Estimates, from a fitted model

# ML-estimated bulk modulus [gigapascals]; ML-estimated formation enthalpy [eV per atom]
TiMnNb₂Ge₂C is 180 -0.60
SmGaO3 is 185 -3.09
NbNi5 is 212 -0.22
Mn3Se2O8 [Cmce] is 69 -1.55
RuSi₀.₇₆Ge₀.₂₄ is 202 -0.59
CaKZn₂F₇ is 60 -3.15
Al₂.₀₁SiO₄.₄₃F₁.₈H₀.₂ is 161 -3.47
Yb₂BiO₂ is 70 -2.68
Bi₂.₃₉La₁.₆₁Ti₃O₁₂ is 111 -2.82
Yb₅Tl₃ is 37.0 -0.44
O4ReZr [Pnna] is 212 -2.64
NaInCr4O8 is 179 -2.28
MgWS₄ [P2/c, no. 13] is 55 -0.85
In₈CoSb₂ is 54 -0.09
ZrTe0.6S1.4 is 36.6 -1.56
CsLiS is 23.0 -1.42
RbSi2Sb3O9 is 38.1 -2.20
YPPtS₆ is 39.6 -0.87
RbAlSi₂O₆ is 55 -3.14
HfCu₆Si₃NiMo₉ is 221 -0.23
Ba₀.₉₂Ni₄Sb₅.₃₅Sn₆.₆₅ is 84 -0.32
Sr₂BaCu₂(BiO₄)₂ is 74 -1.94
Mg₀.₆Ni₁.₄SiO₄ is 163 -2.42
Be₀.₁₆Zn₀.₈₄Te is 53 -0.58
PbH₄Cl₃N [Pnma, no. 62] is 19.2 -0.76
Ni₁.₉₈Nb₀.₁₄₅₅V₀.₈₂₄₅Al₁.₀₅ is 175 -0.37
CoAl4 is 113 -0.32
Ca₇Y₃Fe₇O₂₂ is 148 -2.76
Fe4B6O13 is 184 -2.31
Tm₂BeO₄ is 149 -3.67
NaAl₀.₉₄Fe₀.₀₆Si₂O₆ [C2/c, no. 15] is 137 -3.09
Al0.1Fe0.9O2H is 135 -1.57